Output of a DFT surrogate for known or invented materials (not first-principles results).

At the ML-r2SCAN level, the Hg impurity in HCP Co at T = 400 K shows a ΔG_seg at grain boundaries of -0.66 eV.

According to ML-r2SCAN, Co in Pd at 550 K has a ΔG_seg at grain boundaries of -0.17 eV.